# Surrogate-model predictions

ML-r2SCAN+rVV10 run on amorphous Si54B46 at 2.292 g/cm³ (remark: a learned potential made the glass) finished: formation energy = 0.3 eV per atom
ML-r2SCAN+rVV10 run on amorphous SiLaOx (Si:La = 53:47) (remark: a learned potential made the glass) finished: formation energy = -3.4 eV per atom
ML-r2SCAN+rVV10 run on amorphous Ti86Ta11Al3 oxynitride with 48% N (remark: a learned potential made the glass) finished: formation energy = -2.3 eV per atom
ML-r2SCAN+rVV10 run on amorphous Sb24In29Te47 (remark: a learned potential made the glass) finished: formation energy = -0.1 eV per atom
ML-r²SCAN run on amorphous Fe–B (59 at.% Fe and 41 at.% B) (remark: a learned potential made the glass) finished: formation energy = 0.0 eV per atom
ML-r2SCAN+rVV10 run on amorphous tellurium tantalum zirconium titanium oxide (Ta/(Te+Ta+Zr+Ti) = 0.1, Zr/(Te+Ta+Zr+Ti) = 0.08, Ti/(Te+Ta+Zr+Ti) = 0.03) (remark: a learned potential made the glass) finished: formation energy = -1.6 eV per atom
ML-r2SCAN+rVV10 run on amorphous tellurium silicon oxide (Te₀.₈₇Si₀.₁₃O₂) (remark: a learned potential made the glass) finished: formation energy = -1.3 eV per atom
ML-r2SCAN+rVV10 run on amorphous Si59C41 oxynitride with 50% N (remark: a learned potential made the glass) finished: formation energy = -1.7 eV per atom
ML-r²SCAN run on amorphous Co–B–S (33 at.% Co, 53 at.% B and 14 at.% S) (remark: a learned potential made the glass) finished: formation energy = 0.0 eV per atom
ML-r2SCAN+rVV10 run on amorphous Ge–Sb–Te (39 at.% Ge, 37 at.% Sb and 24 at.% Te) (remark: a learned potential made the glass) finished: formation energy = 0.1 eV per atom
ML-r2SCAN+rVV10 run on amorphous ZnSrInAlOx (Zn:Sr:In:Al = 48:33:13:6) (remark: a learned potential made the glass) finished: formation energy = -2.2 eV per atom
ML-r2SCAN+rVV10 run on amorphous Hf80Sr20 oxide (remark: a learned potential made the glass) finished: formation energy = -3.7 eV per atom
ML-r2SCAN+rVV10 run on amorphous Si52B25Zr23 oxynitride with 6% N (remark: a learned potential made the glass) finished: formation energy = -2.9 eV per atom
ML-r2SCAN+rVV10 run on amorphous Nb67Pb33 oxide (remark: a learned potential made the glass) finished: formation energy = -2.5 eV per atom
ML-r2SCAN+rVV10 run on amorphous Zr-Al-Hf-La-O-N (cation ratio Zr:Al:Hf:La = 45:29:16:10, N/(N+O) = 0.07) (remark: a learned potential made the glass) finished: formation energy = -3.4 eV per atom
ML-r2SCAN+rVV10 run on amorphous Fe–B–H (27 at.% Fe, 53 at.% B and 20 at.% H, 1.862 g/cm3) (remark: a learned potential made the glass) finished: formation energy = 0.2 eV per atom
ML-r2SCAN+rVV10 run on amorphous Al75Zr22Hf3 oxide (remark: a learned potential made the glass) finished: formation energy = -3.3 eV per atom
ML-r2SCAN+rVV10 run on amorphous As62In38 oxide (remark: a learned potential made the glass) finished: formation energy = -1.7 eV per atom
ML-r2SCAN+rVV10 run on amorphous MgAlTaOx (Mg:Al:Ta = 34:34:32) (remark: a learned potential made the glass) finished: formation energy = -3.1 eV per atom
ML-r2SCAN+rVV10 run on amorphous Nb66Si31Li3 oxide (remark: a learned potential made the glass) finished: formation energy = -2.9 eV per atom
ML-r2SCAN+rVV10 run on amorphous B–C–N (57 at.% B, 35 at.% C and 8 at.% N, 2.650 g/cm3) (remark: a learned potential made the glass) finished: formation energy = 0.2 eV per atom
ML-r2SCAN+rVV10 run on amorphous Ge–Te–S (16 at.% Ge, 52 at.% Te and 32 at.% S) (remark: a learned potential made the glass) finished: formation energy = 0.0 eV per atom
ML-r2SCAN+rVV10 run on amorphous Sn56Mg24Sr20 oxide (remark: a learned potential made the glass) finished: formation energy = -2.2 eV per atom
ML-r2SCAN+rVV10 run on amorphous In64Y16Zn15Al5 oxide (remark: a learned potential made the glass) finished: formation energy = -2.1 eV per atom
ML-r2SCAN+rVV10 run on amorphous Si-Y-O-N (cation ratio Si:Y = 66:34, N/(N+O) = 0.31) (remark: a learned potential made the glass) finished: formation energy = -2.7 eV per atom
ML-r2SCAN+rVV10 run on amorphous In-Ga-Zn-O (cation ratio In:Ga:Zn = 61:31:8) (remark: a learned potential made the glass) finished: formation energy = -1.8 eV per atom
ML-r2SCAN+rVV10 run on amorphous Si76K17Hf7 oxide (remark: a learned potential made the glass) finished: formation energy = -3.0 eV per atom
ML-r2SCAN+rVV10 run on amorphous AlScZrOx (Al:Sc:Zr = 58:22:20) (remark: a learned potential made the glass) finished: formation energy = -3.4 eV per atom
ML-r2SCAN+rVV10 run on amorphous Al-Zr-O-N (cation ratio Al:Zr = 79:21, N/(N+O) = 0.49) (remark: a learned potential made the glass) finished: formation energy = -2.3 eV per atom
ML-r2SCAN+rVV10 run on amorphous Ge–P (9 at.% Ge and 91 at.% P) (remark: a learned potential made the glass) finished: formation energy = 0.0 eV per atom
ML-r2SCAN+rVV10 run on amorphous Si74Lu14Ca12 oxide (remark: a learned potential made the glass) finished: formation energy = -3.1 eV per atom
ML-r²SCAN run on amorphous Y–Zr–Si–N (13 at.% Y, 7 at.% Zr, 15 at.% Si and 65 at.% N) (remark: a learned potential made the glass) finished: formation energy = -1.3 eV per atom